Estimates, from a fitted model

For each compound: ML-estimated direct energy gap [eV]; ML-estimated compression modulus [GPa]
gallium aluminum oxide Ga1.95Al0.05O3 = 5.20 190
MnS0.37Se0.63 = 2.47 52
titanium rhodium antimonide TiRhSb = 2.27 140
H4C9SeSO2 = 2.93 13
CsBaVS4 = 2.28 21
potassium palladium nitride K2PdN2 = 1.87 37
Eu3Si2Ag2S8 = 2.41 48
titanium iridium arsenide TiIrAs = 2.07 180
rhombohedral barium rhenium iridium oxide Ba2ReIrO6 (R-3) = 0.36 160
BaCsAsSe4 = 2.03 17
Ga1.9Al0.1O3 = 5.23 190
Fe5S2Br6 = 1.91 21
strontium barium tin oxide Sr0.04Ba0.96SnO3 = 3.53 170
AlGeSe3 (P-31m) = 2.41 40
MnSc2Gd6As2O18 = 4.04 160
Si0.048Ge0.048O0.882Sn0.022 = 4.21 18